Output of a DFT surrogate for materials that may not exist (not calculations).

When Sr3Fe2Te5Cl2 in P21, #4 is calculated with ML-r2SCAN+U (remark: without LO-TO splitting), the ω_max(Γ) is 277 cm^-1.
When the AlAs0.0625P0.9375/In0.1875Al0.1875Ga0.625As interface, (001) orientation, at the in-plane lattice constant of GaAs is calculated with ML-HSE06 + SOC (remark: this method failed a lab check), the ΔEc (In0.1875Al0.1875Ga0.625As relative to AlAs0.0625P0.9375) is 0.32 eV.
When monolayer MoTe2 on VN(100) is calculated with ML-r2SCAN+rVV10, the unrelaxed work of adhesion is 0.61 J/m^2.
We ran an ML model of a dielectric-dependent hybrid + SOC on the β-Al1.5Ga0.5O3/β-Al1.25In0.25Ga0.5O3 interface, (010) orientation, at the in-plane lattice constant of β-Ga2O3 (remark: this method failed a lab check) and found that its ΔEv (β-Al1.5Ga0.5O3 relative to β-Al1.25In0.25Ga0.5O3) is 0.02 eV.
We ran ML-r2SCAN with HSE06 band edges on V3Pd in contact with gallium nitride (000-1) (remark: this method failed a lab check) and found that its ΦBn is 1.09 eV.
When the (0001) surface plane of TlPt2Se3 in R-3m, #166 is calculated with ML-r2SCAN+rVV10, the ionization energy is 4.68 eV.
When SrHf3N4 in Pm-3m, #221 is calculated with ML-r2SCAN+rVV10, the shear modulus of elasticity is 165 GPa.
We ran ML-r2SCAN on a neutral Ta vacancy in Ta3Al in Pm-3n (Ta-rich) and found that its ΔEf is 2.36 eV.
When the (011) surface plane of Zr2ScAl2CoTc3 in Pc, #7 is calculated with ML-r2SCAN, the E_ads(O) from r2SCAN is -2.51 eV.
We ran ML-r2SCAN+rVV10 and PBEsol+U on Sr2MgMn9O12 in P-1, #2 and found that its static dielectric constant ε0 is 17.6.
We ran ML-HSE06 on Se_{Sb} in BaSb2B2O7 in R32, #155 (remark: further charges may be stable) and found that its donor level (1+/0) above Ev is 2.76 eV.
We ran ML-r2SCAN+rVV10 on ScTeS4 in C2/m, #12 and found that its enthalpy of formation is -0.79 eV per atom.
We ran ML-r2SCAN+rVV10 on Ge–Te–Se–S glass (14 at.% Ge, 17 at.% Te, 35 at.% Se and 34 at.% S) (remark: a learned potential made the glass) and found that its energy of formation from the elements is -0.04 eV per atom.
When Ba2Au4Ge3As in P-4m2 is calculated with ML-r2SCAN, the bare plasma frequency ωpl is 4.03 eV.
We ran ML-r2SCAN on columbite-type zinc metavanadate and found that its electronic dielectric permittivity εel (r2SCAN meta-GGA) is 6.53.
When C4H16Cl4N2O2Pd in P21/c, #14 is calculated with ML-r2SCAN+rVV10, the shear modulus of elasticity is 7.5 GPa.
When Cu18H13Cl2NO2 in P-1, #2 is calculated with ML-r2SCAN+rVV10, the hole effective mass mh* is 3.5 m_0.
When the (10-13) surface plane of Ca3SnBi in P-3m1, #164 is calculated with an ML model of the study of adsorption in HSE06+D4 (starting from r2SCAN+rVV10's structures), the ΔE_O* (HSE06+D4) is -1.65 eV.
We ran ML-r2SCAN+rVV10 with HSE06 band edges on a barium zincate (01-12)/copper indium sulfide (101) heterostructure and found that its ΔEv (BaZnO2 relative to CuInS2) is -1.57 eV.
When F migration by the vacancy mechanism in Na2Sb2(SeO3)3F2 in Cm (charge: -1, path: the easiest) is calculated with ML-HSE06 on a learned potential's paths, the diffusion barrier is 0.54 eV.
We ran ML-r2SCAN with HSE06's shift on Si-P-O-N glass (cation ratio Si:P = 91:9, N/(N+O) = 0.73) (remark: a learned potential made the glass; this method failed a lab check) and found that its estimated band gap energy by the Tauc method is 4.82 eV.
We ran ML-r2SCAN+rVV10 on LaGa2Bi3O9 in P212121, #19 (remark: without LO-TO splitting) and found that its ω_max(Γ) is 700 cm^-1.
We ran ML-r2SCAN with HSE06's shift on NbHfOx glass (Nb:Hf = 52:48) (remark: a learned potential made the glass; this method failed a lab check) and found that its estimated band gap energy by the Tauc method is 4.29 eV.
We ran ML-r2SCAN on pentatungsten trisilicide in contact with silicon(110), with segregated O and found that its energy per unit interface area is 0.32 J/m^2.